Machine-learning estimates for materials that may not exist (not simulated directly).

When Au2IrRhLa6 (P2_1/c, #14) is calculated with ML-r2SCAN meta-GGA, the maximum Drude plasma frequency is 2.1 eV.

When LaCaAsH2 (Cmcm, #63) is calculated with ML-r2SCAN shifted to the HSE06 gap, the 589 nm absorption coefficient due to k-conserving transitions is 13 per μm.

We ran ML-r2SCAN meta-GGA on Pd2YGeSi (P4/nmm, #129) and found that its mean imaginary dielectric constant ε₂ due to interband transitions at wavelengths of 800 to 2500 nm is 29.

We ran ML-r2SCAN meta-GGA on CuFe3Te3S3 (R-3, #148) and found that its magnetic energy difference ΔE = E_other − EFM (lowest-energy other order) is -49 meV per magnetic atom.

We ran ML-r2SCAN meta-GGA on MoHf3N6 (Pcca, #54) and found that its cohesive energy is 6.7 eV/atom.

We ran ML-r2SCAN meta-GGA on HfTiO4 (hafnium titanate) (I4_1/a, #88) and found that its mean sound velocity vm is 3.4 km s⁻¹.

We ran ML-r2SCAN meta-GGA on the (110) surface of CrNbO4 (chromium niobate) (C2/c, #15) and found that its predicted surface gap is 2.1 eV.

We ran ML-r2SCAN meta-GGA on CoFeSbSi (F-43m, #216) and found that its bulk modulus divided by modulus of rigidity is 2.3.

We ran ML-r2SCAN+U on SrLa3Mn3NbO12 (R3) (at 300 K) and found that its κ_lat (grain size 100 nm) is 1.8 W/(m K).

We ran ML-r2SCAN meta-GGA on CuPdCaAs2 (I-4m2, #119) and found that its electronic DOS at the Fermi energy is 0.26 per eV per atom.

We ran ML-r2SCAN shifted to the HSE06 gap on NaTeHSO6 (Cm, #8) and found that its lowest photon energy with direct absorption coefficient α_dir ≥ 10 μm⁻¹ is 5.4 eV.

We ran ML-r2SCAN + SOC on Hg3Ga2Se6 (R3) and found that its α (VB spin splitting) is 0.272 eV Å.

We ran ML-r2SCAN+rVV10 on Fe3Rh2Ge (P6_3/mmc, #194) and found that its maximum on-site magnetic moment is 3.0 Bohr magnetons.

We ran ML-r2SCAN meta-GGA on Ga2Al2CaSr (P-3m1, #164) and found that its D(EF) is 0.37 per eV per atom.

We ran ML-r2SCAN meta-GGA on GaIn5Hf6 (C2, #5) and found that its imaginary dielectric function ε2(633 nm) is 19.

When the (110) surface of YB3O6 (yttrium metaborate) (C2/c, #15) is calculated with ML-r2SCAN meta-GGA, the mean in-plane tensile surface stress is 1.4 N/m.